Output of a DFT surrogate for known or invented materials.

Within ML-RPBE, the (001) surface plane of MnFe2IrO6 [C2/m, No. 12] is found to have a RPBE ΔE_ads(*Cl) of -0.62 eV.
The (10-10) surface plane of Mg3Sb2 [P31m, No. 157] was studied in an ML model of the study of adsorption in HSE06 (starting from r2SCAN+rVV10's structures), where its adsorption energy E_ads of CO calculated with the HSE06 hybrid functional equals -0.28 eV.
The (110) surface plane of Ti2CoBe [Fm-3m, No. 225] was studied in an ML model of the study of adsorption in HSE06 (starting from r2SCAN's structures), where its adsorption energy E_ads of H2O calculated with the HSE06 hybrid functional equals -0.98 eV.
Within an ML model of the study of adsorption in HSE06+D4 (starting from r2SCAN's structures), the (10-2) surface plane of Nd3Ti7CuGe16 [C2/m, No. 12] is found to have a HSE06+D4 adsorption energy of sulfur of -2.06 eV.
The (10-11) surface plane of La2Pt17 [R-3m, No. 166] was studied in an ML model of the study of adsorption in HSE06 (starting from r2SCAN's structures), where its energy of chlorine adsorption with the Heyd–Scuseria–Ernzerhof (HSE06) functional equals -1.51 eV.
The (010) surface plane of HfSc5N5 [C2/m, No. 12] was studied in an ML model of the study of adsorption in HSE06 (starting from r2SCAN's structures), where its energy of oxygen adsorption with the Heyd–Scuseria–Ernzerhof (HSE06) functional equals -3.00 eV.
Within ML-RPBE, the (201) surface plane of Nb6RuPt [Pm-3, No. 200] is found to have a RPBE ΔE_ads(*H) of -0.82 eV.
The (130) surface plane of ThAl4Sn4 [I4/m, No. 87] was studied in ML-DFT (r2SCAN), where its r²SCAN adsorption energy of C equals 2.73 eV.
The (201) surface plane of Hf2VSi2 [P4/mbm, No. 127] was studied in ML-BEEF-vdW, on RPBE's structures, where its H adsorption energy (BEEF-vdW) equals -1.10 eV.
The (110) surface of Zr5Ru4Ir [P4/mmm] was studied in ML-DFT (r2SCAN), where its adsorption energy of CH3 calculated with the r²SCAN functional equals -0.21 eV.
Within an ML model of the study of adsorption in HSE06+D4 (starting from r2SCAN's structures), the (001) surface plane of Sc4Be [P4/mmm, No. 123] is found to have a CH3 adsorption energy (HSE06+D4) of -0.35 eV.
The (001) surface of Cu5Ge [C2/m] was studied in ML-RPBE, where its RPBE ΔE_ads(*O) equals 1.26 eV.
The (010) surface of KAlTe3 [P21/c] was studied in ML-RPBE, where its RPBE ΔE_ads(*O) equals 1.07 eV.
The (110) surface plane of AgCuZnGeTe4 [I-4, No. 82] was studied in an ML model of the study of adsorption in HSE06 (starting from r2SCAN's structures), where its energy of fluorine adsorption with the Heyd–Scuseria–Ernzerhof (HSE06) functional equals 0.07 eV.
Within ML-RPBE, the (001) surface plane of Sr3Mo3O8 [C2/m, No. 12] is found to have a RPBE ΔE_ads(*O) of -0.59 eV.
Within ML-RPBE, the (10-1) surface plane of Fe3B3Au2 [P-1, No. 2] is found to have a RPBE ΔE_ads(*H) of -0.19 eV.
Within an ML model of the study of adsorption in HSE06+D4 (starting from r2SCAN's structures), the (111) surface of YZnC2 [Amm2] is found to have a CO adsorption energy (HSE06+D4) of -1.38 eV.
The (210) surface plane of B2 GdRh was studied in ML-RPBE, where its CO adsorption energy (RPBE) equals -1.76 eV.
Within ML-DFT (r2SCAN), the (010) surface plane of Zr2NiGa3 [Cm, No. 8] is found to have a r²SCAN adsorption energy of H of -0.86 eV.
The (001) surface plane of CeRu2B2 [Fddd, No. 70] was studied in ML-RPBE, where its RPBE ΔE_ads(*C) equals 1.82 eV.
The (0001) surface of RbGeTe3 [R-3] was studied in an ML model of the study of adsorption in HSE06+D4 (starting from r2SCAN+rVV10's structures), where its CO adsorption energy (HSE06+D4) equals -0.18 eV.
The (10-110) surface plane of Zr2Sc4InB2N6 [R-3m, No. 166] was studied in ML-RPBE, where its CO adsorption energy (RPBE) equals -1.16 eV.
The (001) surface of LiTlZnS2 [I-4m2] was studied in an ML model of the study of adsorption in HSE06+D4 (starting from r2SCAN+rVV10's structures), where its CO adsorption energy (HSE06+D4) equals -0.15 eV.
Within ML-RPBE, the (110) surface of FeCoAl2 [I4/mmm] is found to have an OH adsorption energy (RPBE) of -0.53 eV.
Within an ML model of the study of adsorption in HSE06+D4 (starting from r2SCAN's structures), the (112) surface plane of Cu6NaSe2 [I4mm, No. 107] is found to have a CO adsorption energy (HSE06+D4) of -1.13 eV.
Within ML-RPBE, the (001) surface plane of UIn2Sn [P4/mmm, No. 123] is found to have an OH adsorption energy (RPBE) of -0.84 eV.
The (001) surface of CrSi [P4/nmm] was studied in ML-RPBE, where its RPBE ΔE_ads(*C) equals 1.92 eV.
Within an ML model of the study of adsorption in HSE06+D4 (starting from r2SCAN's structures), the (10-10) surface plane of ScZrSi [P-62m, No. 189] is found to have a HSE06+D4 adsorption energy of sulfur of -3.88 eV.
The (112) surface plane of MnCoAl2 [P4/mmm, No. 123] was studied in an ML model of the study of adsorption in HSE06+D4 (starting from r2SCAN's structures), where its HSE06+D4 adsorption energy of nitrogen equals -0.95 eV.
The (011) surface plane of WMo2O8 [Cmmm, No. 65] was studied in ML-RPBE, where its RPBE ΔE_ads(*N) equals 0.93 eV.
Within ML-DFT (r2SCAN), the (011) surface plane of Ir2Te5 [P1, No. 1] is found to have an adsorption energy of H2O calculated with the r²SCAN functional of -0.70 eV.
The (116) surface of ScGaSb2 [I-42d] was studied in ML-RPBE, where its OH adsorption energy (RPBE) equals -0.81 eV.